Estimated by a model fitted to DFT

At the ML-estimated HSE06 level, a complex of a single Sn atom replacing Hf and a single B atom replacing Si at nearest-neighbour separation in HfSiO4 in I41/amd shows a E_B (neutral) of 0.14 eV.

According to estimated HSE06, the nearest-neighbour configuration of La occupying one B site and the N vacancy in hexagonal BN (remark: shallow levels aren't counted) has a ε(+1/0) referenced to the valence band edge of 2.97 eV.

According to surrogate r2SCAN, Li(Co) diffusing via V(Co) in Co (hcp) has a migration barrier of 0.85 eV.

At the estimated HSE06 level, interstitial Cu next to interstitial Cu in wurtzite BeO shows a binding energy (positive if they attract) (Cu_i(+1) + Cu_i(+2) → Cu_i–Cu_i(+3)) of -0.98 eV.